Estimates for ideal, clean interfaces

| Compound | Functional | Remark | Work of separation (WoS) [J/m²] |
|---|---|---|---|
| R-3 SbI3(01-12) on Fm-3m PbS(111) | ML-predicted r2SCAN+rVV10 | - | 0.31 |
| P42/mnm CrO2(110) on I41md NbAs(103) | ML-predicted r2SCAN+rVV10 | - | 1.46 |
| cubic Cu3Au(111)/ilmenite-type CaSnO3(0001) | ML-predicted r2SCAN+rVV10 | this method failed a lab check: work of separation | 0.75 |
| rhombohedral KLaS2(10-14)/zircon-type NbBO4(110) | ML-predicted r2SCAN+rVV10 | - | 0.48 |
| cubic HfN(100)/rhombohedral Y2C(0001) | ML-predicted r2SCAN+rVV10 | - | 1.82 |
| CsCl-type NdCd(111)/cubic YMg(110) | ML-predicted r2SCAN+rVV10 | - | 1.83 |
| B2 VTc(100)/orthorhombic CaNb2O4(010) | ML-predicted r2SCAN+rVV10 | this method failed a lab check: work of separation | 1.19 |
| rock-salt InTe(111)/cubic Nb3Ge(100) | ML-predicted r2SCAN+rVV10 | - | 2.41 |
| orthorhombic Zr3AlN(001)/antifluorite Li2O(111) | ML-predicted r2SCAN+rVV10 | this method failed a lab check: work of separation | 1.22 |
| tetragonal Hf3Si2(100)/hexagonal InN(10-10) | ML-predicted r2SCAN+rVV10 | this method failed a lab check: work of separation | 3.23 |
| Pna21 CdP2(100) on Pm-3m LaAlO3(110) | ML-predicted r2SCAN+rVV10 | - | 0.98 |
| orthorhombic CaAg(010)/hexagonal Zn(10-10) | ML-predicted r2SCAN+rVV10 | - | 1.56 |